# Learned estimates of DFT results (not simulated directly)

[ML-r2SCAN+rVV10] monoclinic Sr2CaAl2P4 [C2/m], at 300 K: median lifetime of heat-carrying phonons = 8 ps
[ML-r2SCAN] triclinic BaLiAlSn2F10 [P-1], at 300 K: median lifetime of heat-carrying phonons = 5 ps
[ML-r2SCAN] monoclinic LaYAg2Se2O2 [P2_1], at 300 K: median lifetime of heat-carrying phonons = 1.3 ps
[ML-r2SCAN] orthorhombic Fr2Ca2SbH5 [Cmcm], at 300 K: median lifetime of heat-carrying phonons = 14 ps
[ML-r2SCAN] hexagonal AgCuSc2O4 [P-6m2], at 300 K: median lifetime of heat-carrying phonons = 15 ps
[ML-r2SCAN] monoclinic SrCa3Zn8As8 [Pm], at 300 K: median lifetime of heat-carrying phonons = 8 ps
[ML-r2SCAN+rVV10] orthorhombic BiMnTe2I [Pnma], at 300 K: median lifetime of heat-carrying phonons = 12 ps
[ML-r2SCAN] monoclinic Nb2O5 [C2/c], at 300 K: median lifetime of heat-carrying phonons = 8 ps
[ML-r2SCAN+U] orthorhombic ThCrO5 [Pcca], at 300 K: median lifetime of heat-carrying phonons = 4 ps
[ML-r2SCAN] monoclinic Na2PdF4 [P2_1/c], at 300 K: median lifetime of heat-carrying phonons = 5 ps
[ML-r2SCAN] monoclinic W3SbSe5 [Cm], at 300 K: median lifetime of heat-carrying phonons = 34 ps
[ML-r2SCAN] monoclinic Cu3ZnO4 [P2/c], at 300 K: median lifetime of heat-carrying phonons = 10 ps
[ML-r2SCAN] trigonal Li3LaBi2 [P-3m1], at 300 K: median lifetime of heat-carrying phonons = 21 ps
[ML-r2SCAN] BaTi2I4O16 [P31m], at 300 K: median lifetime of heat-carrying phonons = 5 ps
[ML-r2SCAN+rVV10] orthorhombic K2Mg2SbAs [Pnma], at 300 K: median lifetime of heat-carrying phonons = 9 ps
[ML-r2SCAN+rVV10] triclinic Rb8Sr4Ca3HfBi8 [P-1], at 300 K: median lifetime of heat-carrying phonons = 11 ps
[ML-r2SCAN] EuMnOSe [P63mc], at 300 K: median lifetime of heat-carrying phonons = 14 ps
[ML-r2SCAN+U] monoclinic BiNi2GaP2O10 [P2_1/m], at 300 K: median lifetime of heat-carrying phonons = 12 ps
[ML-r2SCAN] CdMgS2 [Pna21], at 300 K: median lifetime of heat-carrying phonons = 70 ps
[ML-r2SCAN+rVV10] orthorhombic ordered Ca0.75Sr0.25S [Cmmm], at 300 K: median lifetime of heat-carrying phonons = 14 ps
[ML-r2SCAN] Ge2Co3CrS8 [R-3m], at 300 K: median lifetime of heat-carrying phonons = 33 ps
[ML-r2SCAN+U] Li2VO2F [C2/m], at 300 K: median lifetime of heat-carrying phonons = 2.5 ps
[ML-r2SCAN+U] Mn2Al4Si5O18 [Cccm], at 300 K: median lifetime of heat-carrying phonons = 15 ps
[ML-r2SCAN] orthorhombic Lu(OH)2Cl [Pnma], at 300 K: median lifetime of heat-carrying phonons = 10 ps
[ML-r2SCAN] trigonal CsAuIn2S4 [P-3m1], at 300 K: median lifetime of heat-carrying phonons = 10 ps
[ML-r2SCAN+U] cubic CaMo2O4 [Fd-3m], at 300 K: median lifetime of heat-carrying phonons = 14 ps
[ML-r2SCAN+rVV10] monoclinic AlSbSe [C2/m], at 300 K: median lifetime of heat-carrying phonons = 22 ps
[ML-r2SCAN] rhombohedral Cs3(Bi12H12)Cl [R-3m], at 300 K: median lifetime of heat-carrying phonons = 10 ps
[ML-r2SCAN+rVV10] orthorhombic BeSiS3 [C222], at 300 K: median lifetime of heat-carrying phonons = 28 ps
[ML-r2SCAN] Sr3Sc(BO3)3 [R-3], at 300 K: median lifetime of heat-carrying phonons = 5 ps
[ML-r2SCAN+rVV10] orthorhombic ScSbO3 [Pnma], at 300 K: median lifetime of heat-carrying phonons = 9 ps
[ML-r2SCAN] tetragonal KCoF4 [I4_1/a], at 300 K: median lifetime of heat-carrying phonons = 1.4 ps